Estimates, from a fitted model

# ML-estimated band gap [eV]; ML-estimated bulk modulus [GPa]; ML-estimated volume per atom [Å^3]; ML-estimated formation enthalpy [eV/atom]; ML-estimated thermal conductivity [W/(m K)]
Br1 Dy1 Mo1 O4 2.78 64 17.54 -2.6 2.70
Cd2Sn2P3As 0.97 62 25.7 -0.18 3.91
Rb2CdNb2Se11 1.49 20.1 28.8 -0.76 0.64
Mg3Na2S8Si2 4.11 41.5 21.0 -1.4 1.76
AlSb$_{0.55}$As$_{0.45}$ 1.67 66 25.9 -0.40 21.5
LiHfCu3S4 2.62 58 18.82 -1.0 1.78
Ba$_{0.4}$Sr$_{0.6}$SiO$_3$ 6.56 80 14.52 -3.4 1.63
Cs1 Ga1 S4 Sn1 3.05 19.0 29.7 -1.0 1.14
Na2 O4 Sr3 4.87 72 16.18 -2.5 2.64
B1 Lu1 O1 Se2 2.65 41.6 20.9 -1.9 2.71
CsPbI$_{0.1}$Cl$_{2.9}$ 2.85 19.6 35.1 -1.6 0.382
rubidium hexabromoplatinate 1.81 13.9 31.6 -1.2 0.65
K$_3$Ta$_{1.2}$Ti$_{0.8}$AsSe$_{11}$ 1.30 20.5 27.6 -0.8 0.59
rubidium potassium gadolinium selenide Rb0.92K0.08GdSe2 3.07 37.0 30.9 -2.0 1.68
Ba2 Cu2 Nb1 O8 Sm1 1.83 115 13.40 -2.7 2.32
Cd4 Ga5 K1 S12 2.94 38.0 23.4 -0.9 1.67